# A fitted model's guesses for materials that may not exist

## Fe2Sb3S (space group Pm)
ML-DFT-r2SCAN results
cohesive energy: 3.38 eV/atom

## Y3PdPt2Zn2Sn (space group P2221)
ML-DFT-r2SCAN results
cohesive energy: 4.76 eV/atom

## La2Sb2SiO8 (space group Pcca)
ML-DFT-r2SCAN results
cohesive energy: 5.86 eV/atom

## Sc5CoPd4 (space group P4/mmm)
ML-DFT-r2SCAN results
cohesive energy: 4.93 eV/atom

## MnB2Te4 (space group P-42m)
ML-r²SCAN+rVV10 results
cohesive energy: 3.61 eV/atom

## Cs3Cu5O4 (cesium copper oxide) (space group P-1)
ML-DFT-r2SCAN results
cohesive energy: 3.71 eV/atom

## GaBi15O24 (gallium bismuth oxide) (space group Pm)
ML-DFT-r2SCAN results
cohesive energy: 3.95 eV/atom

## Tl2GeS4 (space group P-1)
ML-r²SCAN+rVV10 results
cohesive energy: 3.44 eV/atom